Machine-learning estimates, not calculations

Formula  Theory  Separation work [J/m2]
Fm-3m YSb(100) on P6/mmm HfB2(10-11)  ML-predicted r2SCAN+rVV10  2.16
orthorhombic ZrPtGe(100)/orthorhombic ScGe₂(010) interface  ML-predicted r2SCAN+rVV10  4.01